Neural-network predictions for materials that may not exist (not simulated directly)

Sr3Ag4Sn4 in Immm, (121) surface; ML-DFT-r2SCAN; E_surf: 0.66 J/m2
Cs2HfCl6 in Fm-3m, (111) surface, from the bulk band edges; ML-DFT-HSE06; ionisation energy: 7.69 eV
Li3Ca9SbAs2 in Pmmm; ML-DFT-r2SCAN; compression modulus: 27.5 GPa
Ca2Si in Pnma, V_Si; ML-r2SCAN with HSE06 band edges (remark: further charges may be stable); (+1/0) charge transition level above the VBM: 0.65 eV
Cs2PuO3 in C2/m; ML-DFT-r2SCAN; electron effective mass: 11.6 m_0
K3TaSe2S2 in Fmm2; ML-r2SCAN+rVV10; hole eff. mass: 1.30 m_0
Hg3TeS2 in Cc; ML-DFT-r2SCAN; predicted E_g: 0.00 eV
ZnIn4Al2GeP8 in P2, (120) surface; ML-r2SCAN+rVV10; E_surf: 0.94 J/m2